ML estimates for known or invented materials (not first-principles results).

crystal, symmetry, theory, remark, result
tetragonal LiGa3Cu4Sr2, "P-4m2, #115", ML-r²SCAN, -, imaginary part of the interband dielectric function at 5 eV 4.8
LaEr2Zn2Sn2Pd2, P4/nmm, ML-r²SCAN, -, solar absorptance α_s (opaque) 46 %
tetragonal Cd3V2Mg6AsO12, "I4/mmm, #139", ML-r²SCAN, -, Fröhlich α (holes) 4
"titanium-zirconium-copper glass (66 at.% Ti, 27 at.% Zr and 7 at.% Cu)", -, ML-r²SCAN, a learned potential made the glass, mean coordination number 12
rhombohedral Ta6Zr4Sr8SiN20, "R-3m, #166", ML-r²SCAN, -, lowest unscreened intraband plasma energy over electric-field directions 2.8 eV
triclinic lithium uranyl phosphate, "P-1, #2", ML-r²SCAN, -, electronic part of the polarisability (α_el) 12 Å³ per formula unit
monoclinic Al2AuSr8, "C2/m, #12", ML-r²SCAN, -, average interband dielectric loss factor ε″ over the 800–2500 nm band 28
La4Co2Ni, I-42d, ML-r²SCAN, -, imaginary part of the interband dielectric function at 0.5 eV 74